Calculated results with some random noise added

When a complex of Si-site Sc and Si-site vanadium in 4H-SiC is calculated with approximate hybrid DFT (HSE06), the binding energy (positive if they attract) (Fermi level at mid-gap) is 0.57 eV.